ML-r2SCAN predicts that MgAl2 in I4/mmm has a volume-normalised absorption cross-section of a small spherical particle in water over 700–1350 nm of 1.60 μm²/μm³. ML-r2SCAN gives Au2TlGa2 in P-3m1 a volume-normalised absorption cross-section of a small spherical particle in water over 700–1350 nm of 2.82 μm²/μm³.